A fitted model's guesses for real and hypothetical materials:

[ML-DFT-r2SCAN] rhombohedral magnesium scandium cobalt selenide (Mg2ScCo3Se8) (R-3m, no. 166): zone-center wavenumber νLO of the highest longitudinal mode = 324 1/cm